# A fitted model's guesses for materials that may not exist (not simulated directly)

Calculations on cubic Fe10Hf2SrN5 [F-43m] with ML-DFT-r2SCAN yield a Drude plasma energy ħΩ_p of 1.72 eV.

With ML-DFT-r2SCAN, we obtain for monoclinic S3IrSn3 [C2/m] a Drude plasma energy ħΩ_p of 2.33 eV.

With ML-DFT-r2SCAN, we obtain for Zr2Sn3Si4 [Cmce] a Drude plasma energy ħΩ_p of 3.56 eV.

With ML-DFT-r2SCAN, we obtain for cubic Ru3Mo [Pm-3m] a Drude plasma energy ħΩ_p of 7.67 eV.

Calculations on rhombohedral Pt4Bi3Ag4In5Dy3 [R-3] with ML-DFT-r2SCAN yield a Drude plasma energy ħΩ_p of 3.02 eV.

With ML-DFT-r2SCAN, we obtain for orthorhombic Zn2Rh3Y8 [Cmmm] a Drude plasma energy ħΩ_p of 2.23 eV.

With ML-DFT-r2SCAN, we obtain for orthorhombic Mo5Mn2Sc5 [Immm] a Drude plasma energy ħΩ_p of 2.58 eV.

With ML-DFT-r2SCAN, we obtain for monoclinic Sc4PTe2S [P2/m] a Drude plasma energy ħΩ_p of 3.03 eV.

With ML-DFT-r2SCAN, we obtain for tetragonal SnNi5 [P4/mmm] a Drude plasma energy ħΩ_p of 4.06 eV.

With ML-DFT-r2SCAN, we obtain for tetragonal ZnNiRu2C [P4/mmm] a Drude plasma energy ħΩ_p of 3.34 eV.

With ML-DFT-r2SCAN, we obtain for orthorhombic Ni4Ti3Ge4 [Immm] a Drude plasma energy ħΩ_p of 1.62 eV.

Calculations on LaAu3 [Pnma] with ML-DFT-r2SCAN yield a Drude plasma energy ħΩ_p of 3.12 eV.